{"formula": "WMo₃Te₂S₆", "sg": "P-6m2, #187", "xc": "ML-r2SCAN+rVV10", "density [g/cm^3]": 6.52}